Estimated by a model fitted to DFT

sinoite (Si2N2O), S on O's site next to a vacancy of N
functional: surrogate HSE06
remark: shallow levels aren't counted
transition level below conduction band (+3/+1): 6.35 eV

2H-WS2, nearest-neighbor pair of a Si_S substitution and a Re_W substitution
functional: surrogate HSE06
remark: shallow levels aren't counted
CBM-referenced depth of ε(+1/0): 1.35 eV

corundum (Al2O3), nearest-neighbour configuration of Cd substituting for Al and the Cl-on-O substitution
functional: ML-HSE06
remark: shallow levels aren't counted
distance of the +2/+1 level below the conduction band: 7.69 eV

c-Si, single Li interstitial as a nearest neighbour of a single Co interstitial
functional: ML-predicted HSE06
remark: shallow levels aren't counted
CBM-referenced depth of ε(+2/+1): 0.46 eV

crystalline InGaZnO4, with Ga and Zn ordered in rows, one Mn atom in place of a host Zn atom immediately neighbouring a single Ti atom replacing In
functional: ML-HSE06
remark: shallow levels aren't counted
charge transition level (+3/+2) below the conduction band minimum: 2.81 eV

HfZrO4 [Pc], Na_Hf substitution paired with a missing Zr atom, an ordered alloy
functional: ML-predicted HSE06
remark: shallow levels aren't counted
distance of the -5/-7 level below the conduction band: 3.02 eV

zinc-blende GaAs, Hf at a Ga site beside As substituting for Ga
functional: ML-estimated HSE06
remark: shallow levels aren't counted
energy of the +3/+2 transition below the conduction band bottom: 1.21 eV

monoclinic ZrO2, Mn at a site normally held by Zr and the Cl_i defect side by side
functional: ML-predicted HSE06
remark: shallow levels aren't counted
transition level below conduction band (+1/0): 3.65 eV

β-Ga2O3, single Ta atom replacing Ga immediately neighbouring a single Na interstitial
functional: ML-HSE06
remark: shallow levels aren't counted
transition level below conduction band (+3/+2): 1.22 eV

monoclinic HfO2, Ti substituting for Hf as a nearest neighbour of Fe at an interstitial site
functional: estimated HSE06
remark: shallow levels aren't counted
CBM-referenced depth of ε(+4/+3): 4.75 eV

wurtzite GaN, Be-on-Ga substitution with substitutional Ag on the Ga site as its nearest neighbour
functional: estimated HSE06
remark: shallow levels aren't counted
+1/0 level below the conduction band minimum: 3 eV

4H-SiC [P63mc], Ag on Si's site next to Ge on Si's site
functional: ML-estimated HSE06
remark: shallow levels aren't counted
transition level below conduction band (+1/0): 2.97 eV

beta-Si3N4, complex of Ti on the Si site and Zr replacing a Si atom
functional: estimated HSE06
remark: shallow levels aren't counted
CBM-referenced depth of ε(-2/-3): 0.26 eV

cubic ZnTe, nearest-neighbor pair of a Si atom occupying a Zn site and F at a Te site
functional: surrogate HSE06
remark: shallow levels aren't counted
depth of the +3/+1 level below the CBM: 1.73 eV

germanium, C at a site normally held by Ge paired with one Sb atom in place of a host Ge atom at nearest-neighbour distance
functional: surrogate HSE06
remark: shallow levels aren't counted
+1/0 level below the conduction band minimum: 0.11 eV

zinc-blende SiGe [F-43m], Sn_Ge-Cu_i pair, an ordered alloy
functional: ML-predicted HSE06
remark: shallow levels aren't counted
+1/-1 thermodynamic level below the CBM: 0.1 eV